Estimates for ideal, clean interfaces

| compound | method | remark | result |
|---|---|---|---|
| I-42d CuBSe2(101) on R-3c AlF3(0001) | surrogate r2SCAN+rVV10 | - | work per unit area to separate the interface into two free surfaces 0.48 J m-2 |
| Pm-3m YPd3(110) on Pnma SrZrO3(010) | surrogate r2SCAN+rVV10 | this method failed a lab check: work of separation | work per unit area to separate the interface into two free surfaces 1.83 J m-2 |
| hexagonal La(0001)/orthorhombic PtSi(011) junction | surrogate r2SCAN+rVV10 | - | work per unit area to separate the interface into two free surfaces 3.02 J m-2 |
| cubic Pt(111)/cubic Rh(100) junction | surrogate r2SCAN+rVV10 | - | work per unit area to separate the interface into two free surfaces 4.42 J m-2 |
| P63mc MoN(10-10) on Im-3m Ra(100) | surrogate r2SCAN+rVV10 | - | work per unit area to separate the interface into two free surfaces 1.25 J m-2 |
| orthorhombic FeB(210)/orthorhombic SrSnO₃(101) junction | surrogate r2SCAN+rVV10 | this method failed a lab check: work of separation | work per unit area to separate the interface into two free surfaces 1.8 J m-2 |
| tetragonal Fe₂B(211)/hexagonal Ti(10-10) junction | surrogate r2SCAN+rVV10 | - | work per unit area to separate the interface into two free surfaces 5.18 J m-2 |
| trigonal Nd₂O₂Se(01-11)/rhombohedral Ba₃Nb₂O₈(01-12) junction | surrogate r2SCAN+rVV10 | - | work per unit area to separate the interface into two free surfaces 0.95 J m-2 |
| tetragonal NbP(101)/rhombohedral NaYS₂(0001) junction | surrogate r2SCAN+rVV10 | this method failed a lab check: work of separation | work per unit area to separate the interface into two free surfaces 0.37 J m-2 |
| trigonal CaZn₂P₂(10-11)/orthorhombic BaZnOS(010) junction | surrogate r2SCAN+rVV10 | - | work per unit area to separate the interface into two free surfaces 0.49 J m-2 |
| NiAl(110) on top of TaN-terminated tungsten carbide-structured TaN(10−11) | surrogate r2SCAN+rVV10 | this method has passed no lab check, and failed one on pairs that react | reversible work per unit area to separate the interface into two free surfaces 2.89 J m-2 |
| tetragonal Nb₃Si(110)/tetragonal SrO₂(001) junction | surrogate r2SCAN+rVV10 | this method failed a lab check: work of separation | work per unit area to separate the interface into two free surfaces 7.42 J m-2 |
| hexagonal GaS(0001)/hexagonal Na₃Sb(0001) junction | surrogate r2SCAN+rVV10 | - | work per unit area to separate the interface into two free surfaces 0.35 J m-2 |
| Pm-3m BaNbO3(100) on P4/nmm ZrSiSe(001) | surrogate r2SCAN+rVV10 | - | work per unit area to separate the interface into two free surfaces 1.18 J m-2 |
| orthorhombic BiF₃(101)/cubic PbS(111) junction | surrogate r2SCAN+rVV10 | - | work per unit area to separate the interface into two free surfaces 0.39 J m-2 |
| Al(001) on top of Al-terminated Ta₂AlC(0001) | surrogate r2SCAN+rVV10 | this method has passed no lab check, and failed one on pairs that react | reversible work per unit area to separate the interface into two free surfaces 2.51 J m-2 |
| hexagonal Ti₂GaC(0001)/monoclinic Pd₇Se₂(100) junction | surrogate r2SCAN+rVV10 | - | work per unit area to separate the interface into two free surfaces 4.42 J m-2 |
| cubic TmIn₃(100)/orthorhombic GaO₂H(100) junction | surrogate r2SCAN+rVV10 | this method failed a lab check: work of separation | work per unit area to separate the interface into two free surfaces 1.13 J m-2 |
| Fe(110) on top of ZrSi(111) | surrogate r2SCAN+rVV10 | this method has passed no lab check, and failed one on pairs that react | reversible work per unit area to separate the interface into two free surfaces 3.67 J m-2 |
| Pm-3m HoTl(111) on Cmcm ZrSi(010) | surrogate r2SCAN+rVV10 | - | work per unit area to separate the interface into two free surfaces 2.14 J m-2 |
| tetragonal CuAu(110)/rhombohedral Tl₂O(0001) junction | surrogate r2SCAN+rVV10 | this method failed a lab check: work of separation | work per unit area to separate the interface into two free surfaces 1.06 J m-2 |
| La(001) on top of VC(001) | surrogate r2SCAN+rVV10 | this method has passed no lab check, and failed one on pairs that react | reversible work per unit area to separate the interface into two free surfaces 2.34 J m-2 |
| F-43m ZnTe(100) on Fm-3m LiH(100) | surrogate r2SCAN+rVV10 | - | work per unit area to separate the interface into two free surfaces 0.43 J m-2 |
| R-3m KNdS2(10-14) on F-43m GaSb(100) | surrogate r2SCAN+rVV10 | - | work per unit area to separate the interface into two free surfaces 0.66 J m-2 |
| Pm-3m YMg(100) on Pnma Cr3C2(001) | surrogate r2SCAN+rVV10 | - | work per unit area to separate the interface into two free surfaces 3.06 J m-2 |
| cubic Au(110)/hexagonal MnTe(0001) junction | surrogate r2SCAN+rVV10 | this method failed a lab check: work of separation | work per unit area to separate the interface into two free surfaces 1.29 J m-2 |
| orthorhombic Ti₂Se(110)/orthorhombic AuSn₄(110) junction | surrogate r2SCAN+rVV10 | - | work per unit area to separate the interface into two free surfaces 2.59 J m-2 |
| hexagonal Ti₃SiC₂(0001)/orthorhombic LaRh(001) junction | surrogate r2SCAN+rVV10 | - | work per unit area to separate the interface into two free surfaces 3.31 J m-2 |
| hexagonal Tc(0001)/rhombohedral Ti₈C₅(01-15) junction | surrogate r2SCAN+rVV10 | - | work per unit area to separate the interface into two free surfaces 3.92 J m-2 |
| Pnma Pt2Ge3(100) on Pbam Pb3O4(110) | surrogate r2SCAN+rVV10 | this method failed a lab check: work of separation | work per unit area to separate the interface into two free surfaces 1.42 J m-2 |
| cubic RuAl(100)/hexagonal LaGa₂(0001) junction | surrogate r2SCAN+rVV10 | - | work per unit area to separate the interface into two free surfaces 4.88 J m-2 |
| cubic Co₂MnAl(100)/cubic K₂Te(110) junction | surrogate r2SCAN+rVV10 | this method failed a lab check: work of separation | work per unit area to separate the interface into two free surfaces 0.91 J m-2 |